Machine-learning estimates, not calculations

{"formula": "P63/mmc Zr(0001) on I4/mmm TiAl3(101)", "xc": "ML-predicted r2SCAN+rVV10", "work of separation [J/m2]": 3.35}
{"formula": "P6222 NbSi2(10-10)/Cmc21 Ag2GeS3(100)", "xc": "ML-predicted r2SCAN+rVV10", "remark": "this method failed a lab check: work of separation", "work of separation [J/m2]": 1.6}
{"formula": "P21/m TaSe3(001)/Fm-3m Pd(111)", "xc": "ML-predicted r2SCAN+rVV10", "work of separation [J/m2]": 1.82}
{"formula": "Fm-3m Na2Se(111)/Ibam SiS2(010)", "xc": "ML-predicted r2SCAN+rVV10", "work of separation [J/m2]": 0.2}
{"formula": "Pm-3m YbPd(110) on Fm-3m Cu(100)", "xc": "ML-predicted r2SCAN+rVV10", "work of separation [J/m2]": 2.61}
{"formula": "I41md TaP(001)/R-3 ZnSnF6(01-12)", "xc": "ML-predicted r2SCAN+rVV10", "remark": "this method failed a lab check: work of separation", "work of separation [J/m2]": 2.5}
{"formula": "Ir(111) on ZnF2(110) (rutile structure)", "xc": "ML-predicted r2SCAN+rVV10", "remark": "this method failed a lab check: a work of adhesion's change between two substrates", "work of separation [J/m2]": 0.69}
{"formula": "R-3m HgIn(01-12)/Fm-3m Al(111)", "xc": "ML-predicted r2SCAN+rVV10", "work of separation [J/m2]": 1.3}